{"compound": "trigonal WLa2O6", "space_group": "P321, No. 150", "method": "ML-r2SCANh", "high-frequency dielectric constant ε∞": 4.23}
{"compound": "amorphous Si62La38 oxide", "method": "ML-DFT-r2SCAN", "remark": "a learned potential made the glass", "formation energy [eV atom⁻¹]": -3.25}
{"compound": "triclinic C6H18Cl4N2Pd (001)", "space_group": "P-1, No. 2", "system": "from the bulk band edges", "method": "ML-DFT-HSE06", "VBM depth below vacuum [eV]": 6.64}
{"compound": "amorphous Co94Al6 oxide", "method": "ML-r2SCAN+rVV10", "remark": "a learned potential made the glass", "density ρ [g/cc]": 5.51}
{"compound": "a-Zn0.9Hf0.1O1.1–GaN interface", "method": "ML-r2SCAN with hybrid band edges", "remark": "a learned potential made the glass; this method failed a lab check", "conduction band offset (insulator minus the semiconductor) [eV]": -0.42}
{"compound": "triclinic Na3GaP2O8", "space_group": "P-1, No. 2", "method": "ML-DFT-r2SCAN", "electron band mass [m_e]": 0.53}
{"compound": "amorphous 90.7HfO2·9.3Nb2O5", "method": "ML-DFT-r2SCAN", "remark": "a learned potential made the glass", "total dielectric constant (electronic + ionic)": 20.1}
{"compound": "cubic Mo6Co7Hf4", "space_group": "Im-3m, No. 229", "method": "ML-DFT-r2SCAN", "bulk modulus K [GPa]": 201}
{"compound": "monoclinic ScRb3Sb2Te6", "space_group": "C2/m, No. 12", "method": "ML-r2SCAN+rVV10", "predicted bandgap [eV]": 1.48}
{"compound": "tetragonal TcCo4 (121)", "space_group": "I4/m, No. 87", "method": "ML-DFT-r2SCAN", "work function [eV]": 4.98}
{"compound": "Mg4Zr3PtF24", "space_group": "P21/c", "system": "neutral F vacancy, F-rich", "method": "ML-r2SCAN+rVV10", "formation energy E_f [eV]": 3.68}
{"compound": "amorphous Sb47S20Si33", "method": "ML-r2SCAN with HSE06's shift", "remark": "a learned potential made the glass; this method failed a lab check", "predicted optical band gap (Tauc) [eV]": 0.49}
{"compound": "hexagonal close-packed lutetium", "system": "dilute Ru dopant", "method": "ML-DFT-r2SCAN", "solution energy relative to the elemental solute [eV]": 0.13}
{"compound": "Tc3Ru gate on a-HfO2", "method": "ML-DFT-r2SCAN", "remark": "a learned potential made the glass", "unrelaxed work of adhesion [J m-2]": 2.47}
{"compound": "Zn3Si2GeAs3P3", "space_group": "P1", "method": "ML-DFT-r2SCAN", "high-frequency dielectric constant ε∞": 10.6}
{"compound": "Zn0.125Cd0.875Se/In0.6875Ga0.3125As on InP(001)", "method": "ML-HSE06 + SOC", "remark": "this method failed a lab check", "Ev(first layer) - Ev(second layer) [eV]": -0.77}